Estimated by a model fitted to DFT

cubic HoTl(110)/α-Ga(001) | surrogate r²SCAN+rVV10 | work per unit area to separate the interface into two free surfaces: 1.9 J m⁻²
CsCl-type TbZn(110)/cubic YIr2(110) | surrogate r²SCAN+rVV10 | work per unit area to separate the interface into two free surfaces: 3.7 J m⁻²
tetragonal TiAl(001)/L21 Co2MnAl(100) | surrogate r²SCAN+rVV10 | work per unit area to separate the interface into two free surfaces: 5.73 J m⁻²
Y(0001) on Si-ended La2SiO5(010) (X1 oxyorthosilicate structure) | surrogate r²SCAN+rVV10 (remark: this method failed a lab check: a work of adhesion's change between two substrates) | reversible work per unit area to separate the interface into two free surfaces: 1.36 J m⁻²
cubic RhSi(110)/cubic Mg2Sn(110) | surrogate r²SCAN+rVV10 (remark: this method failed a lab check: work of separation) | work per unit area to separate the interface into two free surfaces: 1.9 J m⁻²
P42/mnm TaO2(100) on R-3m MgB9N(01-15) | surrogate r²SCAN+rVV10 (remark: this method failed a lab check: work of separation) | work per unit area to separate the interface into two free surfaces: 1.61 J m⁻²
TiAl(101)/LiAlO2(100) | surrogate r²SCAN+rVV10 (remark: this method failed a lab check: a work of adhesion's change between two substrates) | reversible work per unit area to separate the interface into two free surfaces: 0.81 J m⁻²
tetragonal MnIr(101)/cubic Fe4N(100) | surrogate r²SCAN+rVV10 | work per unit area to separate the interface into two free surfaces: 4.4 J m⁻²
tetragonal TiAl(110)/cubic GaSb(110) | surrogate r²SCAN+rVV10 (remark: this method failed a lab check: work of separation) | work per unit area to separate the interface into two free surfaces: 1.68 J m⁻²
body-centered tetragonal In(101)/tetragonal AgAlS2(103) | surrogate r²SCAN+rVV10 (remark: this method failed a lab check: work of separation) | work per unit area to separate the interface into two free surfaces: 0.7 J m⁻²
hexagonal LaCu2(0001)/tetragonal TiAl(101) | surrogate r²SCAN+rVV10 | work per unit area to separate the interface into two free surfaces: 3.07 J m⁻²
P6/mmm CoSn(0001) on F-43m BN(111)B | surrogate r²SCAN+rVV10 (remark: this method failed a lab check: work of separation) | work per unit area to separate the interface into two free surfaces: 3.28 J m⁻²
cubic LuMg(100)/C15 YRh2(110) | surrogate r²SCAN+rVV10 | work per unit area to separate the interface into two free surfaces: 4.36 J m⁻²
cementite-type Cr3C(010)/bcc Cr(100) | surrogate r²SCAN+rVV10 | work per unit area to separate the interface into two free surfaces: 4.71 J m⁻²
Pm-3m YbHg(110) on I4/mmm Y2BiO2(103) | surrogate r²SCAN+rVV10 | work per unit area to separate the interface into two free surfaces: 1.39 J m⁻²
hexagonal HfB2(0001)/orthorhombic NiSi(001) | surrogate r²SCAN+rVV10 | work per unit area to separate the interface into two free surfaces: 4.43 J m⁻²
D0a TaNi3(001)/tetragonal Pd4S(100) | surrogate r²SCAN+rVV10 | work per unit area to separate the interface into two free surfaces: 3.97 J m⁻²
rhombohedral Ti8C5(01-15)/orthorhombic KAs(001) | surrogate r²SCAN+rVV10 (remark: this method failed a lab check: work of separation) | work per unit area to separate the interface into two free surfaces: 1.04 J m⁻²
Pt(111)/ZnF2(110) | surrogate r²SCAN+rVV10 (remark: this method failed a lab check: a work of adhesion's change between two substrates) | reversible work per unit area to separate the interface into two free surfaces: 0.64 J m⁻²
cubic ZrIr3(110)/hexagonal Zr5Ge3(10-10) | surrogate r²SCAN+rVV10 | work per unit area to separate the interface into two free surfaces: 5.38 J m⁻²
cubic MnSe(100)/tetragonal BaO2(001) | surrogate r²SCAN+rVV10 | work per unit area to separate the interface into two free surfaces: 1.05 J m⁻²
cubic DyH2(111)/hexagonal SrAg5(10-10) | surrogate r²SCAN+rVV10 | work per unit area to separate the interface into two free surfaces: 1.55 J m⁻²
hexagonal NiAs(10-10)/rhombohedral BaGeF6(11-20) | surrogate r²SCAN+rVV10 (remark: this method failed a lab check: work of separation) | work per unit area to separate the interface into two free surfaces: 0.2 J m⁻²
tetragonal TaMoN(001)/PbFCl-type BaHBr(001) | surrogate r²SCAN+rVV10 (remark: this method failed a lab check: work of separation) | work per unit area to separate the interface into two free surfaces: 0.71 J m⁻²